Surrogate-model predictions

Q: What does ML-HSE06 give for In on Al's site next to Ti on Al's site in alpha-Al2O3 (space group R-3c)?
A: The binding energy (positive if they attract) (In_Al(0) + Ti_Al(0) → In_Al–Ti_Al(0)) is 0.06 eV.

Q: What does ML-estimated HSE06 give for chlorine at the oxygen position paired with a vanadium interstitial defect in monoclinic ZrO2?
A: The binding energy (positive if they attract) (Cl_O(+1) + vanadium_i(+2) → Cl_O–vanadium_i(+3)) is -0.28 eV.

Q: What does ML-HSE06 give for La_Mg-N_O in MgO (space group No. 225)?
A: The binding energy (positive if they attract) (La_Mg(+1) + N_O(+1) → La_Mg–N_O(+2)) is -0.33 eV.

Task: estimate the ML-HSE06 result for Li_Hf-Fe_i in monoclinic HfO2 (remark: shallow levels aren't counted).
Answer: transition level above valence band (-1/-2) 3.41 eV

Q: What does ML-estimated HSE06 give for Be_Si-H_i in Si-I?
A: The binding energy (positive if they attract) (Be_Si(-2) + H_i(+1) → Be_Si–H_i(-1)) is 1.59 eV.

Q: What does surrogate HSE06 give for diffusion of oxygen-site bromine via oxygen vacancies in β-Ga2O3 (+1 charge state)?
A: The migration barrier is 3.74 eV.

Q: What does surrogate HSE06 give for As_O-Li_Ga in ZnGaInO4 (space group No. 10) (long-range-ordered alloy) (remark: shallow levels aren't counted)?
A: The transition level above valence band (+3/+1) is 1.65 eV.

Q: What does ML-predicted HSE06 give for Si_C-V_C in 4H-SiC?
A: The binding energy (positive if they attract) (Fermi level at the valence band's top) is 0.51 eV.

Q: What does ML-HSE06 give for Zr_Si-H_i in beta-Si3N4 (remark: shallow levels aren't counted)?
A: The transition level above valence band (-1/-2) is 5.16 eV.

Task: estimate the ML-estimated HSE06 result for As_Ca-Y_Ca in fluorite CaF2 (remark: shallow levels aren't counted).
Answer: transition level above valence band (-2/-4) 9.07 eV

Q: What does estimated HSE06 give for As on N's site next to Ca on Al's site in wurtzite AlN (space group P63mc)?
A: The binding energy (positive if they attract) (between neutral defects) is 1.04 eV.

Task: estimate the ML-HSE06 result for Re on W's site next to interstitial W in 2H-WSe2 (space group P63/mmc).
Answer: binding energy (positive if they attract) (Re_W(0) + W_i(-1) → Re_W–W_i(-1)) 0.86 eV

Task: estimate the ML-predicted r²SCAN result for Cd migration by the vacancy mechanism in GaN (space group P63mc) (wurtzite, on Ga's site, paired with a vacancy of Ga, charge -4).
Answer: migration barrier 2.18 eV

Task: estimate the surrogate HSE06 result for S_O-Co_i in α-quartz GeO2 (space group No. 152).
Answer: binding energy (positive if they attract) (S_O(+1) + Co_i(+2) → S_O–Co_i(+3)) -0.81 eV

Q: What does ML-predicted r²SCAN give for iron hopping between interstitial positions in bixbyite Sc2O3 (+2 charge state)?
A: The migration barrier is 1.25 eV.

Task: estimate the surrogate HSE06 result for Cd_In-N_i in bixbyite In2O3 (remark: shallow levels aren't counted).
Answer: transition level above valence band (+1/0) 1.91 eV